Rough figures, taken from calculations and perturbed at random.

The transition level above valence band (+1/0) that approximate HSE06 assigns to an Al-for-Si substitution in zircon (ZrSiO₄) is 0.01 eV.
For carbon replacing silicon at site 1 (surrounded by 2 Ge and 2 Si) in atomic layer 4 of sample 1 of an amorphous Ti₀.₆₂(Si,Ge)0.38 contact on Si₀.₅Ge₀.₅, the shift of the electron barrier expected from approximate r2SCAN (VASP, relaxed, cells: 4) is about -0.01 eV.
In approximate r2SCAN+rVV10 with HSE06 band edges, the conduction offset (film less substrate) associated with the LaCuOS(001) [P4/nmm]/SrHfO₃(010) [Pnma] interface is about -0.33 eV.
Approximate r²SCAN predicts the transition level above valence band (+2/-2) for a complex of a C-for-O substitution and a Ti-for-Zr substitution in monoclinic ZrO₂ (P2₁/c) to be 2.39 eV.
Going by approximate r²SCAN, the segregation energy (from the interior of GaN) for Sn in place of Al or Ga at the interface of Al0.25Ga0.75N on GaN(0001) (0.95×10¹⁴ per cm²) should be about 0.08 eV.
With approximate r²SCAN, the energy relative to the main interface site (in place of As, in the second atomic layer of Al0.5Ga0.5As) for Se in place of As at the interface of Al0.5Ga0.5As on GaAs(001) (1.56×10¹⁴ per cm²) is -0.03 eV.
For a complex of a F-for-O substitution and a Ga-for-Sn substitution in rutile SnO₂, the approximate PBE0 binding energy (positive if they attract) (F_O(+1) + Ga_Sn(-1) → F_O–Ga_Sn(0)) is about 1.00 eV.
The segregation energy (from the interior of InP) for Te_As or Te_P at the In₀.₅Al₀.₅As/InP(001) interface (1.43 × 10¹⁴ atoms per square centimeter), according to approximate r²SCAN, is about -0.1 eV.
For a complex of a N monovacancy and the H interstitial in β-Si₃N₄ (remark: the host may rearrange around v_N–H_i(0)), the approximate HSE06 metastable transition level above valence band (+1/0) is 1.33 eV.
Method: approximate r2SCAN+rVV10 with HSE06 band edges; property: hole barrier from the lower sheet into the upper; structure: a bilayer with BiOCl on top of phosphorene (remark: this method failed a lab check: barrier for holes); value: about 2.6 eV.
